# Neural-network predictions for known or invented materials (not simulated directly)

When MgCrCoO4 (space group P4122) is calculated with ML-r2SCAN+U, the valence-band hole effective mass is 6.3 m0.